barium yttrium palladium sulfide BaYPdS3 in Cmcm
functional: ML-r²SCAN
transverse sound velocity: 2.23 km s⁻¹

gadolinium niobium oxide GdNbO4 in P2/c
functional: ML-r²SCAN
transverse sound velocity: 3.16 km s⁻¹

calcium magnesium gallium nitride CaMg2Ga2N4 in Cm
functional: ML-r²SCAN
transverse sound velocity: 4.10 km s⁻¹

Y16Si5Ge35Ir24 in P2/m
functional: ML-r²SCAN
transverse sound velocity: 2.50 km s⁻¹

intermetallic KMnBi in P4/nmm
functional: ML-r2SCAN+rVV10
transverse sound velocity: 1.64 km s⁻¹

manganese ruthenium oxide Mn3RuO8 in R-3m
functional: ML-r2SCAN+U+rVV10
transverse sound velocity: 3.08 km s⁻¹

La8PdPt2 in C2/m
functional: ML-r²SCAN
transverse sound velocity: 1.46 km s⁻¹

Ti6Si8TeS in Imm2
functional: ML-r²SCAN
transverse sound velocity: 4.53 km s⁻¹

Hf3ZrCl2P2 in P3m1
functional: ML-r²SCAN
transverse sound velocity: 2.30 km s⁻¹

K6O2IBr in P4/mmm
functional: ML-r2SCAN+rVV10
transverse sound velocity: 2.17 km s⁻¹

Bi2(Se2O5)(SeO3)2 in Pc
functional: ML-r²SCAN
transverse sound velocity: 1.95 km s⁻¹

K2RbP3H6O6 in Pna21
functional: ML-r²SCAN
transverse sound velocity: 1.75 km s⁻¹